- brownmillerite-type La2Co2O5, V_{O} migration, ion charge: 2, path: the easiest: ML-HSE06 on a learned potential's paths migration energy barrier 0.44 eV
- SiC2 (space group Pbam), V_{Si} migration, path: the easiest: ML-r2SCAN on a learned potential's paths migration energy barrier 1.40 eV
- Sr5Si8O21 (space group C2/c), Sr migration by the vacancy mechanism, charge: 2, path: the easiest: ML-HSE06 on a learned potential's paths migration energy barrier 1.58 eV
- ordered Zr0.75Hf0.25N (space group Pm-3m), V_{N} migration, path: the easiest: ML-r2SCAN on a learned potential's paths migration energy barrier 2.75 eV
- Sr2Mn2OSe2F2 (space group I4/mmm), V_{Sr} migration, ion charge: 2, path: the easiest: ML-r2SCAN on a learned potential's paths migration energy barrier 1.46 eV
- Cu2InGaS4 (space group I-4), V_{S} migration, ion charge: -2, path: the easiest: ML-r2SCAN on a learned potential's paths migration energy barrier 1.02 eV
- RbThSe2F (space group P21/m), F migration by the interstitial mechanism, charge: -1, path: the easiest: ML-r2SCAN+rVV10 on a learned potential's paths migration energy barrier 0.52 eV
- HfScV2AgO8 (space group R-3m), v_{Ag} migration, ion charge: 1, path: the easiest: ML-HSE06 on a learned potential's paths migration energy barrier 0.68 eV